A fitted model's guesses for materials that may not exist:

[ML-r2SCAN+rVV10 with HSE06 band edges] orthorhombic PtSi(101)/rhombohedral Sb2TeSe2(0001) stack (remark: this method failed a lab check): electron injection barrier = -0.1 eV
[an ML model of the study of a defect (r2SCAN, against HSE06's band edges)] monoclinic MgLi2SiTe3S (Cm), point defect Si(Te) (remark: further charges may be stable): formation energy of the defect with the Fermi level at mid-gap, under growth conditions that favour it = 2.9 eV
[ML-DFT (r2SCAN)] orthorhombic Hf4Mg3Ir (Pmna): predicted energy band gap = 0.0 eV
[ML-DFT (r2SCAN)] HfSnO3 (R-3), (01-12) surface: E_vac − E_VBM = 5.3 eV
[ML-DFT (r2SCAN)] orthorhombic Rb3Cs2Cl7 (Cmc21), (100) slab: E_vac − E_VBM = 5.8 eV
[ML-DFT (r2SCAN)] rhombohedral ZnNi4Ti3 (R-3m): shear modulus = 49 GPa
[ML-r2SCAN+rVV10] monoclinic BiSc2Y3Te6S5 (C2/c): valence-band hole effective mass = 0.6 mₑ
[ML-RPBE] rhombohedral K2SnGa2O6 (R-3m), (01-15) slab: H adsorption energy (RPBE) = -0.3 eV
[ML-r2SCAN+rVV10] amorphous Si68Al22B10 oxide (remark: a learned potential made the glass): mass per unit volume = 2.3 g/cm3
[ML-DFT (r2SCAN)] tetragonal Pd2ZnLa2 (I4/mmm): room-temperature resistivity = 47 μΩ cm
[ML-DFT (r2SCAN)] trigonal TiCeAs2 (P-3m1): formation energy from the elements = -1.3 eV/atom
[ML-r2SCAN+rVV10] film of orthorhombic NiSi(001) on tetragonal AgAlSe2(110), lattice match 3 (remark: this method failed a lab check): interface separation energy = 1.2 J/m^2
[ML-DFT (r2SCAN)] NaY5CoSe5 (Cmcm): predicted energy band gap = 0.0 eV
[ML-DFT (r2SCAN)] tetragonal CuPd4Ni3 (P4/mmm): bulk elastic modulus = 183 GPa
[ML-r2SCAN+rVV10 with HSE06 band edges] Pm-3m Ca3BiN(110) on Fm-3m Cs2PtCl6(110): valence band offset ΔE_v (positive if lower in Cs2PtCl6) = 2.8 eV
[ML-r2SCAN with HSE06 band edges] Mg3WO6 (R-3), F on O's site (remark: further charges may be stable): (+/0) charge transition level above the VBM = 3.8 eV